Within ML-r2SCAN+SOC, SrAu₂(SeO₄)₄ (space group C2/m) is found to have a valence spin splitting coefficient α of 0.0000 eV Å.

Mg3Te2Se (space group Cmc21) was studied in ML-r2SCAN+SOC, where its valence spin splitting coefficient α equals 0.1047 eV Å.

Within ML-r2SCAN+SOC, C4H9Ag2WNO9 (space group C2/m) is found to have a valence spin splitting coefficient α of 0.0000 eV Å.

HgGa₂S₄ (space group C2/c) was studied in ML-r2SCAN+SOC, where its valence spin splitting coefficient α equals 0.0000 eV Å.

Mg2SnGeN4 (space group I-4) was studied in ML-r2SCAN+SOC, where its valence spin splitting coefficient α equals 0.0640 eV Å.

SrAl₂SiO₆ (space group P2₁/c) was studied in ML-r2SCAN+SOC, where its valence spin splitting coefficient α equals 0.0000 eV Å.

Sn₃ZrHf₂O₉ (space group Cm) was studied in ML-r2SCAN+SOC, where its valence spin splitting coefficient α equals 0.1953 eV Å.

AgScSnS₄ (space group Imma) was studied in ML-r2SCAN+SOC, where its valence spin splitting coefficient α equals 0.0000 eV Å.